# Output of a DFT surrogate

- P63mc AlN(11-20) on I-42m Ag2BaGeS4(110): ML-r²SCAN+rVV10 potential step due to the interface dipole 0.15 eV
- monoclinic YNbO₄(010)/trigonal SiO₂(011̄1) interface, coincidence cell 3: ML-r²SCAN+rVV10 potential step due to the interface dipole -1.98 eV